At the ML-HSE06+SOC level, In0.6875Al0.3125As0.5625P0.4375/InAs1−xPx (x = 0.75), pseudomorphic on InAs0.125P0.875(001) (remark: this method failed a lab check) shows a VBO (In0.6875Al0.3125As0.5625P0.4375 − InAs0.25P0.75) of 0.0 eV.

According to ML-HSE06+SOC, Hg0.125Zn0.875Te/Al0.4375Ga0.5625Sb on GaSb(001) (remark: this method failed a lab check) has a VBO (Hg0.125Zn0.875Te − Al0.4375Ga0.5625Sb) of -0.4 eV.

At the ML-HSE06+SOC level, InxGa1−xAs (x = 0.9375)/InxAl1−xSb (x = 0.0625), pseudomorphic on In0.75Al0.25As(001) (remark: this method failed a lab check) shows a VBO (In0.9375Ga0.0625As − In0.0625Al0.9375Sb) of -0.4 eV.

According to ML-HSE06+SOC, CdxMg1−xS (x = 0.125)/Hg0.0625Zn0.9375S0.5625Te0.4375, pseudomorphic on GaAs(110) (remark: this method failed a lab check) has a VBO (Cd0.125Mg0.875S − Hg0.0625Zn0.9375S0.5625Te0.4375) of -1.9 eV.

According to ML-HSE06+SOC, In0.375Ga0.625As/In0.125Al0.3125Ga0.5625As on GaSb(001) (remark: this method failed a lab check) has a VBO (In0.375Ga0.625As − In0.125Al0.3125Ga0.5625As) of 0.1 eV.

At the ML-HSE06+SOC level, InxGa1−xAs (x = 0.5)/InxAl1−xAs (x = 0.125), pseudomorphic on Ge(110) (remark: this method failed a lab check) shows a VBO (In0.5Ga0.5As − In0.125Al0.875As) of 0.6 eV.

At the ML-HSE06+SOC level, CdTe/MgSe1−xTex (x = 0.375), pseudomorphic on Hg0.4375Cd0.5625Te(001) (remark: this method failed a lab check) shows a VBO (CdTe − MgSe0.625Te0.375) of 0.7 eV.

According to ML-HSE06+SOC, In0.125Al0.375Ga0.5As0.5625P0.4375/In0.25Al0.75As0.3125P0.6875, pseudomorphic on GaAs(001) (remark: this method failed a lab check) has a VBO (In0.125Al0.375Ga0.5As0.5625P0.4375 − In0.25Al0.75As0.3125P0.6875) of 0.3 eV.